Neither calculated nor measured, every value below is a machine-learned model's estimate of what the named method would find. Some random noise has been added.

In this work, the binding energy (positive if they attract) (between neutral defects) for the Al<sub>i</sub>–Al<sub>Hf</sub> center in monoclinic hafnium(IV) oxide at the ML-predicted HSE level is 6.2 eV.
We report the ML-predicted HSE binding energy of the complex (isolated defects minus complex) for neutral defects for the niobium-strontium pair (Nbᵢ–Sr_Hf) in monoclinic hafnium oxide (P2₁/c) as 6.14 eV.
In ML-predicted HSE, the association energy for neutral defects (positive = bound) associated with the (Tiᵢ + P_N) complex in wurtzite aluminium nitride is 1.6 eV.
The value we adopt for the ML-predicted r²SCAN relaxed work of adhesion of Pb(001)/Sn-terminated Zr₂SnC(0001) with 10.2 atoms/nm² of B between film and substrate (remark: not checked against measurements) is 0.58 J/m².
We report the ML-predicted r²SCAN relaxed separation work for an interface holding B at 2/3 monolayer coverage between CoAl(110) and Ta-terminated tungsten carbide-type TaN(101̄1) (remark: not checked against measurements) as 3.67 J/m².
The ML-predicted r²SCAN number for the film-substrate work of separation (including relaxation, with the impurity remaining on the surface where it is more stable) of the NiAl(110)/NiSi(111) junction incorporating 3.5e14 atoms/cm² of B (remark: not checked against measurements) is 2.64 J/m².
Here the binding energy of the complex (neutral pair from neutral constituents, > 0 is attractive) for a complex of substitutional Sr and substitutional Co (Sr$_{\mathrm{Si}}$–Co$_{\mathrm{Si}}$) in diamond cubic Si (Fd-3m) is given by ML-predicted HSE as about 1.7 eV.
Within ML-predicted r²SCAN, the segregation energy (negative when the best interface site is more stable than a site inside the semiconductor) for an interface between Sb and Si(110) containing a single Ge atom replacing Si (remark: an idealized interface) comes to -0.32 eV.
Method: ML-predicted r²SCAN; property: bulk-to-interface transfer energy (dopant energy at the best interface site minus that in the semiconductor); structure: the Na/SiGe(001) heterointerface hosting the Na_i defect (remark: an idealized interface); value: -1.07 eV.
In the ML-predicted r²SCAN description of a substitutional Bi atom at the plane of contact between W₅Si₃ (W5Si3 type) and Si(111) (remark: an idealized interface), the bulk-to-interface transfer energy (dopant energy at the best interface site minus that in the semiconductor) is -0.5 eV.
The ML-predicted HSE value of the total binding energy for a single Sb3SeV defect in Si-I (remark: all defects neutral) is 7.6 eV.
For a cluster of one Mg substituted next to a vacancy in diamond cubic Si (Fd-3m) after capturing an extra Cu atom between lattice sites, we find the ML-predicted HSE capture energy (drop in energy on adding one neutral interstitial to the neutral cluster) to be 2.8 eV.
The short answer is that the ML-predicted HSE binding energy of the complex (neutral defects, isolated defects minus complex) for a pair made of interstitial Pt and substitutional In in Ge is 1.22 eV.
ML-predicted HSE puts the binding energy (positive if they attract) (between neutral defects) for B at an interstitial site neighboring a Nb substitutional (B_i–Nb_Ge) in diamond-cubic Ge (#227) at 1.4 eV.
For interstitial Li at the interface of Si(110) with an overlayer of VSi₂ (remark: an idealized interface), the ML-predicted r²SCAN bulk-to-interface transfer energy (dopant energy at the best interface site minus that in the semiconductor) is -0.5 eV.
